Surrogate-model predictions

formula; space group; system; method; remark; result
hexagonal La2O3; -; Cd substituting for La paired with Ge at a La site; ML-HSE06; shallow levels aren't counted; CBM-referenced depth of ε(+1/0) 4.52 eV
2H-WSe2; P63/mmc; Ti occupying one W site and F at a site normally held by Se side by side; ML-estimated HSE06; shallow levels aren't counted; transition level below conduction band (0/-1) 1.19 eV
alpha-quartz SiO2; P3221; substitutional As on the Si sublattice paired with a Be atom occupying a Si site; ML-estimated HSE06; shallow levels aren't counted; transition level below conduction band (0/-1) 5.78 eV
rutile TiO2; -; Mg on the Ti sublattice as a nearest neighbour of Mo substituting for Ti; estimated HSE06; shallow levels aren't counted; transition level below conduction band (+2/0) 3.04 eV
quartz-type GeO2; -; sulfur on the oxygen site paired with a sodium atom at an interstitial site; ML-estimated HSE06; shallow levels aren't counted; +2/0 transition level relative to the CBM (downward) 2.42 eV
wurtzite GaN; -; nearest-neighbor pair of a Ga vacancy and Ba substituting for Ga; ML-predicted HSE06; shallow levels aren't counted; ε(+1/0) measured down from the conduction band edge 2.35 eV
m-ZrO2; -; Y_Zr-Cu_i pair; ML-estimated HSE06; shallow levels aren't counted; +2/+1 level below the conduction band minimum 4.45 eV
α-Al2O3; -; S substituting for O immediately neighbouring Te substituting for O; ML-predicted HSE06; shallow levels aren't counted; E_C − ε(+4/+3) 7.12 eV